Values estimated by a neural network (not first-principles results).

amorphous Ti77P23 oxide; ML-r2SCAN+rVV10 (remark: a learned potential made the glass); E_form -3.07 eV atom⁻¹
Ni1 Ru1 Sm1(101) (Pnma); ML-r²SCAN; H adsorption energy (r2SCAN) -0.97 eV
Cu4 Ni1 Sc5(110) (P4/mmm); ML-r²SCAN; workfunction 3.58 eV
WMoS4 (Amm2), interstitial H; ML-DD-RSH-CAM (remark: further charges may be stable); charge-state transition level (+/0) referenced to the VBM 0.97 eV
a-Al2O3/RhCa interface; ML-r²SCAN (remark: a learned potential made the glass); ideal work of separation with unrelaxed surfaces 2.16 J/m2
Sn4SiO8 (F-43m), (100) surface; ML-r²SCAN; surface energy γ 0.32 J/m2
Ge1 Hg8 Te12 Zn3 (P1); ML-r2SCANh; predicted energy gap 0.49 eV
amorphous Hf53La37Al10 oxide; ML-r²SCAN (remark: a learned potential made the glass); low-frequency dielectric constant 20.5
Sr0.45Y0.38Si0.17O1.36 glass; ML-r²SCAN (remark: a learned potential made the glass); E_form -3.33 eV atom⁻¹
ZnS0.5Te0.5/Hg0.125Mg0.875S heterostructure, pseudomorphic on ZnSe(001); ML-HSE06 + SOC (remark: this method failed a lab check); Ec(Hg0.125Mg0.875S) - Ec(ZnS0.5Te0.5) -0.48 eV
Ca1 Hf1 (Cmcm); ML-r²SCAN (remark: without LO-TO splitting); maximum zone-center phonon frequency (no LO-TO splitting) 182 1/cm
C1 Mn1 W1 (P6_3mc); ML-r²SCAN; B0 232 GPa
Ba4PbBi3O12 (R-3); ML-HSE06; predicted energy gap 0.00 eV
monolayer MoSi2N4 on Fe(100); ML-r2SCAN+rVV10 with HSE06 band edges (remark: this method failed a lab check); Ec − EF at the interface -0.09 eV
Mg2Si4Ge2Bi (I41/amd), (103) surface; ML-r²SCAN; surface energy γ 0.76 J/m2
Cu1 O14 Se2 Te2 Y2(010) (P-1), from the bulk band edges; ML-r²SCAN; VBM depth below vacuum 6.85 eV
Cu2 O2(10-10) (P6_3/mmc); ML-r2SCAN+rVV10; VBM depth below vacuum 5.41 eV
diamond(001) covered by Er2Pt; ML-r2SCAN with HSE06 band edges (remark: this method failed a lab check; 4f levels left out); Ec − EF at the interface 4.37 eV
Ge (Cmce), isolated Sb solute atom; ML-r2SCAN+rVV10; enthalpy of dissolution of the solute from its elemental form 0.62 eV
NiSe (Pm-3m); ML-r²SCAN; ΔHf -0.15 eV atom⁻¹
Ba1 S5 Sr1 Y2 (Pnma); ML-r²SCAN; conduction-band effective mass 0.60 m_0
Bi3CuO6 (P21); ML-HSE06; optical dielectric constant 6.64
In2 W1 (Fd-3m); ML-PBEsol; bulk resistivity at room temperature 50 uOhm cm
Au1 Cu9 Ir2(0001) (R-3m); ML-r²SCAN; surface energy γ 1.50 J/m2